Predictions of a model fitted to DFT for real and hypothetical materials (not calculations)

Calculations on interstitial C in Ta2SiC5O16 [P63/mmc] with ML-HSE06 (remark: further charges may be stable) yield a (1+/0) charge transition level above the VBM of 3.1 eV.

With ML-r2SCAN+rVV10, we obtain for amorphous Zr54Hf26Ta20 oxide (remark: a learned potential made the glass) a Young's modulus of elasticity of 133 GPa.